Estimated by a model fitted to DFT

With ML-predicted r2SCAN+rVV10, we obtain for Th2N2Te (101) grown on TbN (100) an ideal work of separation (W_sep) of 1.11 J m-2.